Estimated by a model fitted to DFT

compound & functional & remark & work per unit area to separate the interface into two free surfaces [J m-2] \\
\hline
PtTe(0001) [R-3m]/NiAl(110) [Pm-3m] stack & ML-r²SCAN+rVV10 & - & 1.1 \\
AuSn(10-10) [P63/mmc]/CaB2O4(001) [Pbcn] stack & ML-r²SCAN+rVV10 & this method failed a lab check: work of separation & 0.42 \\
ErNiSb(110) [F-43m]/OsP2(010) [Pnnm] stack & ML-r²SCAN+rVV10 & - & 2.13 \\
MgI2(0001) [P-3m1]/SrCl2(111) [Fm-3m] stack & ML-r²SCAN+rVV10 & - & 0.16 \\
P-3m1 ZrTe2(0001) on Fm-3m ZrO2(111) & ML-r²SCAN+rVV10 & this method failed a lab check: work of separation & 0.28 \\
Co2MnSi(110) [Fm-3m]/MgO2H2(0001) [P-3m1] stack & ML-r²SCAN+rVV10 & this method failed a lab check: work of separation & 0.42 \\
Ca3GeO(121) [Imma]/K2O(110) [Fm-3m] stack & ML-r²SCAN+rVV10 & - & 1.02 \\
P21/m Nb2Se3(10-1) on Fd-3m Ge(111) & ML-r²SCAN+rVV10 & this method failed a lab check: work of separation & 0.89 \\
DyH2(111) [Fm-3m]/BaHCl(001) [P4/nmm] stack & ML-r²SCAN+rVV10 & this method failed a lab check: work of separation & 0.42 \\
GaP(100) [F-43m]/MoS2(0001) [P63/mmc] stack & ML-r²SCAN+rVV10 & - & 0.3 \\
BiGaO3(001) [Pcca]/ZnO(11-20) [P63mc] stack & ML-r²SCAN+rVV10 & - & 1.46 \\
SiC(100) [F-43m]/BeO2H2(011) [P212121] stack & ML-r²SCAN+rVV10 & - & 1.73 \\
ZrAl3(101) [I4/mmm]/BaMoO3(100) [Pm-3m] stack & ML-r²SCAN+rVV10 & - & 2.33 \\
RuO2(110) [P42/mnm]/Mg(10-10) [P63/mmc] stack & ML-r²SCAN+rVV10 & - & 3.3 \\
LaH2(111) [Fm-3m]/Nb3B4(001) [Immm] stack & ML-r²SCAN+rVV10 & - & 2.42 \\
HfGeO4(001) [I41/a]/SnO2(100) [P42/mnm] stack & ML-r²SCAN+rVV10 & - & 0.68 \\